Machine-learning estimates for materials that may not exist (not first-principles results)

1. trigonal Cu₂SrLaP₂ (#164): ML-r²SCAN bulk modulus 84 GPa
2. trigonal Sn₃ScNaSe₂S₆ (#164): ML-r2SCAN+rVV10 bulk modulus 36.6 GPa
3. ScSiBi4 (C2/m): ML-r²SCAN bulk modulus 34.5 GPa
4. hexagonal ZnTiBN (#194): ML-r²SCAN bulk modulus 197 GPa
5. rhombohedral Zn₇Sc₈La₂Si₅ (#166): ML-r²SCAN bulk modulus 80 GPa
6. rhombohedral Ru₃CoSb₉Te₃ (#146): ML-r²SCAN bulk modulus 96 GPa
7. HfTe3 (P21/m): ML-r²SCAN bulk modulus 26.4 GPa
8. tetragonal HgCu₃Sr₂Ba₂O₈ (#123): ML-r²SCAN bulk modulus 97 GPa
9. orthorhombic LiOBrF (#63): ML-r2SCAN+rVV10 bulk modulus 35.5 GPa
10. Fe14AlGe (Cmmm): ML-r²SCAN bulk modulus 166 GPa
11. tetragonal Co₅FeLa₂Si₂ (#127): ML-r²SCAN bulk modulus 117 GPa
12. triclinic C₂₂H₃₀MgO₁₀ (#2): ML-r²SCAN bulk modulus 16.0 GPa
13. cubic Bi₈PdCd₁₅ (#216): ML-r²SCAN bulk modulus 44.8 GPa
14. orthorhombic GaZn₅Ag₆ (#65): ML-r²SCAN bulk modulus 105 GPa
15. K2NaLiO2 (Ibam): ML-r2SCAN+rVV10 bulk modulus 44.0 GPa
16. trigonal La₂Ni₄Y₃ (#164): ML-r²SCAN bulk modulus 59 GPa
17. tetragonal CoMnTi₄ (#123): ML-r²SCAN bulk modulus 118 GPa
18. LiRh2Nb (P-3): ML-r2SCAN+rVV10 bulk modulus 179 GPa
19. Y5BiTe4 (I4/m): ML-r2SCAN+rVV10 bulk modulus 67 GPa
20. tetragonal SnScO (#129): ML-r2SCAN+rVV10 bulk modulus 88 GPa
21. orthorhombic SiTeSe (#24): ML-r2SCAN+rVV10 bulk modulus 23.7 GPa
22. tetragonal TiZr₄HfSn₂N₈ (#139): ML-r²SCAN bulk modulus 165 GPa
23. hexagonal SnAgSc (#186): ML-r²SCAN bulk modulus 85 GPa
24. monoclinic ThLuSi₂ (#6): ML-r²SCAN bulk modulus 98 GPa